Estimates from a network trained on simulations for known or invented materials.

Zr₂SiO₆ (space group No. 136); ML-r2SCAN+rVV10; vibrational contribution to the free energy at 1000 K: -166 meV/atom
Zr8C3N4 (space group R-3m); ML-r²SCAN; vibrational contribution to the free energy at 1000 K: -211 meV/atom
SrBi₂O₄ (space group No. 15); ML-r2SCAN+U; vibrational contribution to the free energy at 1000 K: -329 meV/atom
Cs₂Zn₂Be₂Ti₃O₁₁ (space group No. 74); ML-r²SCAN; vibrational contribution to the free energy at 1000 K: -214 meV/atom